Surrogate-model predictions

* Fd-3m LiGa(100) on Pm-3m Pd3Sn(100): surrogate r2SCAN+rVV10 work of separation 3.2 J/m²
* I41/amd YSi2(001) on Pnma ZrPtGe(001): surrogate r2SCAN+rVV10 work of separation 3.1 J/m²
* orthorhombic Ca3GeO (121)/cubic Rb2PtCl6 (110) interface: surrogate r2SCAN+rVV10 work of separation 1.5 J/m²
* cubic MgAu (110)/tetragonal TmOI (001) interface: surrogate r2SCAN+rVV10 (remark: this method failed a lab check: work of separation) work of separation 0.5 J/m²
* α-Ta (110)/tetragonal BaAu2O4 (112) interface: surrogate r2SCAN+rVV10 (remark: this method failed a lab check: work of separation) work of separation 6.5 J/m²
* tetragonal CoSn2 (110)/orthorhombic ZrGe2 (021) interface: surrogate r2SCAN+rVV10 work of separation 1.6 J/m²
* I4/mcm CuAl2(110) on P63/mmc AuSn(0001): surrogate r2SCAN+rVV10 work of separation 2.6 J/m²
* Fm-3m Ir(110) on Fd-3m LiZn(111): surrogate r2SCAN+rVV10 work of separation 3.9 J/m²
* P6/mmm NbB2(10-11) on Cmc21 Si2N2O(010): surrogate r2SCAN+rVV10 (remark: this method failed a lab check: work of separation) work of separation 1.8 J/m²
* cubic Ba3SnO (100)/tetragonal Sr2ZnN2 (001) interface: surrogate r2SCAN+rVV10 (remark: this method failed a lab check: work of separation) work of separation 1.3 J/m²
* L12 HfIr3 (110)/orthorhombic Bi2SiO5 (100) interface: surrogate r2SCAN+rVV10 (remark: this method failed a lab check: work of separation) work of separation 3.4 J/m²
* rhombohedral KYS2 (0001)/rhombohedral Ge4As2Te7 (0001) interface: surrogate r2SCAN+rVV10 work of separation 0.3 J/m²
* cubic ZrRu (100)/orthorhombic Mo2C (010) interface: surrogate r2SCAN+rVV10 work of separation 4.6 J/m²
* bcc V (100)/hexagonal Si3N4 (10-10) interface: surrogate r2SCAN+rVV10 (remark: this method failed a lab check: work of separation) work of separation 3.9 J/m²
* mullite-type Bi2Al4O9 (100)/tetragonal CuAlS2 (101) interface: surrogate r2SCAN+rVV10 work of separation 0.8 J/m²
* Pnma HfSi(210) on Fd-3m Y2Ti2O7(100): surrogate r2SCAN+rVV10 (remark: this method failed a lab check: work of separation) work of separation 1.2 J/m²
* tetragonal YSi2 (001)/hexagonal NiSb (0001) interface: surrogate r2SCAN+rVV10 work of separation 3.2 J/m²
* orthorhombic Mo2C (101)/α-ZnAl2S4 (111) interface: surrogate r2SCAN+rVV10 (remark: this method failed a lab check: work of separation) work of separation 2.6 J/m²
* P63/mmc PtSb(10-11) on P4/mbm Mo3B2(110): surrogate r2SCAN+rVV10 work of separation 3.6 J/m²
* orthorhombic W2C (010)/tetragonal Ag4SiO4 (110) interface: surrogate r2SCAN+rVV10 (remark: this method failed a lab check: work of separation) work of separation 2.9 J/m²
* fcc Cu (100)/antifluorite Rh2P (110) interface: surrogate r2SCAN+rVV10 work of separation 2.9 J/m²
* Cu(111) on Mo2C(110) (ζ-Fe2N structure): surrogate r2SCAN+rVV10 (remark: this method has passed no lab check, and failed one on pairs that react) work of separation 3.3 J/m²
* face-centered cubic Ag (110)/sillenite Bi12SiO20 (110) interface: surrogate r2SCAN+rVV10 (remark: this method failed a lab check: work of separation) work of separation 0.9 J/m²
* tetragonal HfH2 (101)/cubic BP (110) interface: surrogate r2SCAN+rVV10 (remark: this method failed a lab check: work of separation) work of separation 2.2 J/m²